Predictions of a model fitted to DFT for known or invented materials (not first-principles results)

Calculations on amorphous S16In9Se75 with ML-r2SCAN+rVV10 (remark: a learned potential made the glass) yield an energy of formation from the elements of -0.03 eV/atom.
With ML-r2SCAN+rVV10, we obtain for amorphous Bi72Y28 alloy (remark: a learned potential made the glass) an energy of formation from the elements of -0.36 eV/atom.
With ML-r2SCAN+rVV10, we obtain for a-Ta0.71Ge0.18In0.11O2.3 (remark: a learned potential made the glass) an energy of formation from the elements of -2.72 eV/atom.
Calculations on a-Ta0.86Al0.14O2.36 with ML-r2SCAN+rVV10 (remark: a learned potential made the glass) yield an energy of formation from the elements of -3.05 eV/atom.